Compound  Space group  Case  Method  Remark  Result
amorphous Ba45Se49Te6  -  -  ML-r²SCAN with HSE06's shift  a learned potential made the glass; this method failed a lab check  predicted Tauc gap 2.46 eV
melt-quenched amorphous As42Ge24S3Sb31  -  -  ML-r²SCAN+rVV10  a learned potential made the glass  Young's modulus 39.1 GPa
Am11InBi20O48  F222  -  ML-HSE06  -  predicted band gap 2.18 eV
LaMg3Ni2  C2/m  (001)-oriented surface  an ML model of the study of adsorption in HSE06+D4 (starting from r²SCAN's structures)  -  adsorption energy of S by HSE06+D4 -2.83 eV